Crystal & Space group & Functional & Remark & Result \\
\hline
Rb$_3$Sc$_3$Se$_4$Te$_2$ & P$\bar{3}$m1, trigonal & ML-r2SCAN+rVV10 & - & ρ 4.61 g cm⁻³ \\
Cl$_3$Y & P6$_3$/m, hexagonal & ML-r2SCAN+rVV10 & - & valence-band hole effective mass within the ab plane 4.3 mₑ \\
B$_8$CrV & P2/m, monoclinic & ML-DFT-r2SCAN & - & maximum phonon frequency 1052 cm⁻¹ \\
orthorhombic Hf$_3$AlN(001)/tetragonal Mn$_3$Ga(001) junction & - & ML-r2SCAN+rVV10 & - & minimum distance across the interface d$_{min}$ 2.50 angstrom \\
Ca$_2$HfInO$_6$ & P2$_1$/c, monoclinic & ML-DFT-r2SCAN & - & vibrational free energy F$_{vib}$ at T = 100 K 51.0 meV per atom \\
orthorhombic La$_2$TiO$_5$(100)/zinc-blende beryllium telluride (110) junction & - & ML-r2SCAN+rVV10 & - & potential step due to the interface dipole -1.99 eV \\
I$_5$Sb & Pbcm, orthorhombic & ML-r2SCAN+rVV10 & - & maximum phonon frequency 180 cm⁻¹ \\
amorphous Hf76Mg18Si6 oxide & - & ML-r2SCAN+rVV10 & a learned potential made the glass & average cation coordination 6.00 \\
Cs2Sc2HfTe6 & C2/m & ML-r2SCAN+rVV10 shifted to the HSE06 gap & - & Δn(589 nm) 0.80 \\
CuPt$_3$Y$_2$ & R$\bar{3}$m, rhombohedral & ML-DFT-r2SCAN & - & Im ε$_{inter}$ at ħω = 3 eV 13.4 \\
PdSr$_6$Zn$_5$ & Cmmm, orthorhombic & ML-DFT-r2SCAN & - & lowest principal unscreened plasma frequency 3.97 eV \\
ThZn$_6$ & R$\bar{3}$, rhombohedral & ML-DFT-r2SCAN & - & ρ 8.67 g cm⁻³ \\
BeCu$_2$SiTe$_4$ & Pmn2$_1$, orthorhombic & ML-r2SCAN+rVV10 & - & energy spacing of the two uppermost valence bands 0.006 eV \\
H$_3$N$_3$O$_4$ & Pc, monoclinic & ML-r2SCAN + spin-orbit coupling & - & spin splitting Δ$_{CB}$ 0.0 meV \\
BaGa2PtAl & I4mm & ML-DFT-r2SCAN & - & N(E$_F$) including spin-orbit coupling 0.440 per eV per atom \\
AuCu$_7$Li$_4$PdSb$_2$ & Pmm2, orthorhombic & ML-r2SCAN+rVV10 & - & resistivity–mean free path product along the best axis 11.9 ×10⁻¹⁶ Ω m² \\